Neural-network predictions for known or invented materials:

- AcNb3O9 (001) (P21/m, monoclinic), from the bulk band edges: ML-r2SCAN ionization potential (IP) 6.6 eV
- KScO2 (R-3m), (10-17) surface, from the bulk band edges: ML-r2SCAN ionization potential (IP) 3.5 eV